- Ga₉Ag [Pmmm], V_Ga⁰, μ_Ga at the Ga-rich limit: ML-DFT-r2SCAN defect formation energy -0.07 eV
- MgCd26O27 [F-43m], (110) surface: ML-DFT-r2SCAN ionization energy 5.72 eV
- ZnCdAs4 [P21/c], (110) surface: ML-DFT-r2SCAN ionization energy 4.74 eV
- NaCa4Mn5S2O19 [C2/c]: ML-r²SCAN+U shear modulus 44.0 GPa
- amorphous Nb₂O₅–SiO₂–La₂O₃–Y₂O₃ (39.8 mol% Nb₂O₅, 30.5 mol% SiO₂, 15.3 mol% La₂O₃, 14.4 mol% Y₂O₃): ML-r²SCAN+rVV10 (remark: a learned potential made the glass) Young's modulus 80 GPa
- junction between β-(AlₓGa₁₋ₓ)₂O₃ (x = 0.125) and β-AlₓIn₁₋ₓGaO₃ (x = 0.5), coherently strained to (010)-oriented β-Al₀.₂₅In₀.₂₅Ga₁.₅O₃: an ML model of a dielectric-dependent hybrid + spin-orbit coupling (remark: this method failed a lab check) electron barrier from the first layer into the second -0.29 eV
- amorphous Si25Ge22P16Te37: ML-DFT-r2SCAN (remark: a learned potential made the glass) static dielectric constant 19.1
- SrIr₃Si₇ [R-3c]: ML-DFT-PBEsol shear modulus 102 GPa